These calculated values have been blurred a little, so none is exact.

Here the Gibbs energy of GB segregation for Zn in Ag at 550 K is given by approximate r2SCAN as -0.2 eV.
Question: For Au in W at 450 K, what is the segregation energy at the most favourable site in approximate r2SCAN? Answer: -2.37 eV.
The upper bound on the 3D migration barrier obtained with approximate r2SCAN for interstitial gold (Au_{i}) diffusion in rutile GeO2 (+3 charge state) is about 1.06 eV.
The approximate HSE06+SOC prediction for the electron Schottky barrier shift ΔφBn of Al for Si in plane 3 (site 1, with 4 Si as neighbours) at a contact of amorphous Ti0.33Si0.67 on Si, sample 2 is about 0.51 eV.
Applied to BiOCl on Mo0.75W0.25Se2 (remark: this method failed a lab check: barrier for holes), approximate r2SCAN+rVV10 with HSE06 band edges gives the VBO (Mo0.75W0.25Se2 − BiOCl) as about 2.62 eV.
Based on approximate dielectric-dependent hybrid+SOC, the CBO (CaSnO3 − SrTiO3) for SrTiO3/CaSnO3 on CaSnO3(001) (remark: this method failed a lab check: barrier for electrons) is estimated at about 0.3 eV.
The entry for the carbon-magnesium pair (C_{Ga}–Mg_{Ga}) in wurtzite GaN (P63mc) records the approximate HSE06 association energy (isolated defects minus complex) for neutral defects as 3.3 eV.
Q: What is the approximate r2SCAN+rVV10 with HSE06 band edges CBO (GeBi2Te4 − PtSe2) for GeBi2Te4 on PtSe2? A: about -0.97 eV.
If you need the ΔE_seg per defect for a (20-21) grain boundary in Ru with S in hole 1 and O in hole 2, approximate r2SCAN gives -1.88 eV.
Applied to the nitrogen-silicon pair (N_{O}–Si_{Hf}) in polar orthorhombic HfO2 (Pca21), approximate HSE06 gives the association energy (isolated defects minus complex) for neutral defects as about 0.4 eV.
The approximate r2SCAN prediction for the interface segregation energy E_seg with respect to bulk Ge of a substitutional Be impurity (Ge or Si site) at the Ge-on-Si(111) interface (1.95×10¹⁴ atoms/cm²) is 0.2 eV.
The CBO (HfS2 − MoSi2N4) that approximate r2SCAN+rVV10 with HSE06 band edges assigns to a HfS2/MoSi2N4 van der Waals heterostructure is -1.14 eV.
For reference, the approximate r2SCAN migration barrier in all three dimensions for Ni migration by the interstitial mechanism in CaF2 (Fm-3m, fluorite-type, charge +2, unpaired electrons: 2) is about 1.95 eV.
